Estimates, from a fitted model

# ML-estimated forbidden gap [eV]
Ga4Cd3As6S24: 2.6
MoS1.9Se0.1: 1.8
BiSrO2F: 3.4
La8As2O15: 3.9
Sn1.88Sr0.12OF2: 3.3
Lu7KSe11: 1.9
Ge0.43Mn0.58Te: 0.79
Al0.7In0.3N: 3.7
BaTi0.75Ge0.25O3: 3.3
Mn0.02Cd0.98F2: 6.6
KSbO2 (P1): 2.8
KHg0.3Zn0.7As: 0.68
TaSmSr2O6: 4.4
Ga3.6Si0.4SnSe7: 2.4
HfSe0.84S1.16: 1.6
In0.15Bi0.85AuCl6: 1.9
WCaFe2O6 (P21/c): 1.4
Mg2K3P4AsO16: 6.2
SrZrTa2S8: 1.3
TeP: 1.2
Ni1.78Mg0.22GeO4: 3.9
Ag6.8Cu1.2SiS6 (Pna21): 1.5
Cu2TeBr6 (Fm-3m): 2.0
Rb2Pd0.6Te0.4I6: 1.2